According to ML-r2SCAN+rVV10, orthorhombic Ba$_{4}$PS$_{2}$ [Cmcm, #63] has a Drude plasma frequency of 0.39 eV. According to ML-r2SCAN, from the Fermi surface, rhombohedral Y$_{3}$N$_{2}$ [R$\bar{3}$m, #166] has a mean plasma frequency of 2.83 eV. At the ML-r2SCAN level, triclinic Al$_{3}$Zn$_{5}$Ag$_{10}$Pd$_{18}$ [P1, #1] shows a Drude plasma frequency of 4.88 eV. According to ML-r2SCAN, rhombohedral Ta$_{4}$Ti$_{6}$Ir$_{3}$Pd$_{11}$ [R3m, #160] has a Drude plasma frequency of 2.47 eV. At the ML-r2SCAN level, monoclinic Mg$_{4}$PtAu [C2/m, #12] shows a Drude plasma frequency of 6.53 eV. According to ML-r2SCAN+rVV10, rhombohedral Sr$_{2}$IrGe [R3m, #160] has a Drude plasma frequency of 3.85 eV. At the ML-r2SCAN level, Rh5CdMg [P4/mmm] shows a Drude plasma frequency of 4.86 eV. At the ML-r2SCAN level, tetragonal YZn$_{3}$Pd$_{4}$ [P4/mmm, #123] shows a Drude plasma frequency of 5.10 eV. According to ML-r2SCAN, monoclinic MgZr$_{5}$P$_{6}$ [C2/m, #12] has a Drude plasma frequency of 4.40 eV. At the ML-r2SCAN level, monoclinic La$_{2}$Ag$_{3}$Zn$_{4}$Al [C2/m, #12] shows a Drude plasma frequency of 3.93 eV. At the ML-r2SCAN level, tetragonal La$_{9}$Lu$_{3}$Fe$_{4}$C$_{16}$ [I4mm, #107] shows a Drude plasma frequency of 1.43 eV. At the ML-r2SCAN level, orthorhombic Li$_{2}$Al$_{4}$VMo$_{4}$Rh$_{7}$ [Pmmm, #47] shows a Drude plasma frequency of 3.51 eV.